Machine-learning estimates, not calculations

TlInS2(0001)/BaMg2As2(0001) interface by surrogate r2SCAN+rVV10 → interfacial work of separation 0.32 J m⁻²
Nb2AlC(0001)/NdAlO3(10-14) interface by surrogate r2SCAN+rVV10 (remark: this method failed a lab check: work of separation) → interfacial work of separation 2.45 J m⁻²